{"formula": "Li4As21I", "sg": "P2/m", "xc": "ML-r2SCAN+rVV10", "DFT+SOC formation energy [eV atom⁻¹]": -0.2}
{"formula": "Cs3Na3H40C12N14", "sg": "Pnma", "xc": "ML-r2SCAN+rVV10 shifted to the HSE06 gap", "real refractive index (589 nm)": 1.6}
{"formula": "KScAs2O7", "sg": "P21/c", "xc": "ML-DFT-r2SCAN", "predicted V(∂E_g^dir/∂V) [eV]": -2.0}
{"formula": "Pd6Bi2P", "sg": "Fm-3m", "xc": "ML-DFT-r2SCAN", "universal anisotropy index A^U": 0.8}
{"formula": "Zn9In3Ga2", "sg": "Immm", "xc": "ML-DFT-r2SCAN", "r.m.s. Fermi speed [×10⁵ m/s]": 12}
{"formula": "SSb5", "sg": "Cc", "xc": "ML-r2SCAN+rVV10", "elastic constant C11 [GPa]": 60}
{"formula": "Ca2GaSiAs", "sg": "P21/m", "xc": "ML-r2SCAN+rVV10", "reflectivity (450 nm) [%]": 40}
{"formula": "Y2Ba4MnSi3", "sg": "P-4m2", "xc": "ML-DFT-r2SCAN", "reflectivity (650 nm) [%]": 42}
{"formula": "NaBiMoSO8", "sg": "R-3", "xc": "ML-DFT-HSE06", "reflectivity below the band gap": 0.12}
{"formula": "Cu2CdSiTe2S2", "sg": "Fmm2", "case": "point defect N_S, at the chemical potential limit most favorable to the defect", "xc": "ML-r2SCAN with HSE06 band edges", "remark": "further charges may be stable", "defect formation energy of the 0 charge state for E_F at the valence band edge [eV]": 3.1}
{"formula": "Mg2AlO2F3", "sg": "C2/c", "xc": "ML-DFT-r2SCAN", "Debye temperature from the mean phonon frequency [K]": 754}
{"formula": "Ni3Sn4(001)/hafnium dodecaboride (100) stack", "xc": "ML-r2SCAN+rVV10", "minimum atom–atom distance between film and substrate [Å]": 2.0}
{"formula": "CuGaTeSe", "sg": "Cc", "case": "at a temperature of 300 K", "xc": "ML-r2SCAN+rVV10", "median group velocity of heat-carrying phonons [km/s]": 2.2}
{"formula": "Hf9Sc8In2N18", "sg": "Cm", "xc": "ML-DFT-r2SCAN", "Poisson coefficient": 0.23}
{"formula": "PdCr3S8", "sg": "Pmm2", "xc": "ML-r2SCAN+rVV10", "elastic constant C13 [GPa]": 22}
{"formula": "ZrAuIn", "sg": "F-43m", "case": "point defect Mn_In, at the chemical potential limit most favorable to the defect", "xc": "ML-r2SCAN with HSE06 band edges", "remark": "further charges may be stable", "defect formation energy of the +2 charge state for E_F at the valence band edge [eV]": 1.6}
{"formula": "Rb4I3F", "sg": "Cmmm", "xc": "ML-r2SCAN shifted to the HSE06 gap + SOC", "V_d": 28}
{"formula": "Ta12Fe2Ni3Mo10Ir3", "sg": "Immm", "xc": "ML-DFT-r2SCAN", "reflectivity (633 nm) [%]": 60}
{"formula": "Ba6Mg2ZnAg12Pd9", "sg": "P-4m2", "xc": "ML-DFT-r2SCAN", "θ_Debye [K]": 193}
{"formula": "Sr2Pd4CuSi3", "sg": "P-4m2", "xc": "ML-DFT-r2SCAN", "reflectivity (550 nm) [%]": 59}
{"formula": "ScHTe", "sg": "P-6m2", "xc": "ML-DFT-r2SCAN", "CB1–CB2 separation [eV]": 0.3}
{"formula": "SrCaSc4Po8", "sg": "Pnma", "xc": "ML-r2SCAN + SOC", "valence-band spin-splitting constant [eV Å]": 0.000}
{"formula": "CaHf(VO4)2", "sg": "P-3", "xc": "ML-r2SCAN shifted to the HSE06 gap", "static refractive index n(0)": 1.9}
{"formula": "SrLaZnBi2", "sg": "Cmc21", "xc": "ML-r2SCAN+rVV10", "lattice vibrational free energy at 1000 K [meV/atom]": -553}